# Neural-network predictions for possibly hypothetical materials

[ML-r2SCAN meta-GGA] Sc6MgN2(0001) (space group P-3m1): γ_surf = 1.18 J/m2
[ML-r2SCAN meta-GGA] ordered UAl1.75Ga0.25O6(10-10) (space group P321): γ_surf = 1.25 J/m2
[ML-r2SCAN meta-GGA] BaCa4Rh2 (space group Ima2), (010) surface: γ_surf = 0.48 J/m2
[ML-r2SCAN meta-GGA] Sc3InZr3O12(0001) (space group R3): γ_surf = 1.14 J/m2